ML-r2SCAN gives Bi3Rb2Sn5 (Cmc2_1) a predicted band gap of 0.00 eV.
ML-r2SCAN+rVV10 gives C10H14N8O4S2 (P2_1/c) a predicted band gap of 3.22 eV.
ML-r2SCAN gives CuSnTe4Zr (P4_122) a predicted band gap of 0.00 eV.
ML-r2SCAN gives K2LiSi2V (P-4m2) a predicted band gap of 0.05 eV.
ML-r2SCAN gives FeIn9IrSc2 (P2/m) a predicted band gap of 0.00 eV.
ML-r2SCAN predicts that Ca4Pd2Zn3 (C2/m) has a predicted band gap of 0.00 eV.
ML-r2SCAN+U predicts that Na3K3Cr2F12 (P1) has a predicted band gap of 4.05 eV.
ML-r2SCAN+rVV10 gives Ba2HgMg2Se5 (Cmc2_1) a predicted band gap of 1.65 eV.
ML-r2SCAN+U predicts that FLa3O12Se4 (P-42m) has a predicted band gap of 4.41 eV.
ML-r2SCAN predicts that CrHf2O3Sn3Ti6 (I-43m) has a predicted band gap of 0.00 eV.
ML-r2SCAN gives ordered Mg0.5Zn1.5Si (C2/m) a predicted band gap of 0.00 eV.
ML-r2SCAN gives Au2SbTb5 (I4/mcm) (remark: 4f levels left out) a predicted band gap of 0.00 eV.